Machine-learning estimates, not calculations

ML-estimated r²SCAN+rVV10 run on A15 Nb3Te(111)/bcc Cr(111) junction finished: work of separation = 4.2 J/m²